Machine-learning estimates, not calculations

monoclinic hafnium oxide, Co in an interstitial position complexed with Sc substituting for Hf (Co(i)–Sc(Hf)) | estimated HSE06 | pairing energy ((Sc(Hf)–Co(i))^+ formed from Sc(Hf)^- + Co(i)^2+, energy cost of separating the pair) 0.8 eV
4H-silicon carbide in P6_3mc, Pd substituting for C complexed with Ga substituting for Si (Pd(C)–Ga(Si)) | surrogate HSE06 | pairing energy (neutral defects, energy cost of separating the pair) 2.12 eV
alpha-quartz SiO2 in P3221, Lu on Si's site next to interstitial Fe | ML-estimated HSE06 | pairing energy ((Lu(Si)–Fe(i))^0 formed from Lu(Si)^- + Fe(i)^+, energy cost of separating the pair) 1.56 eV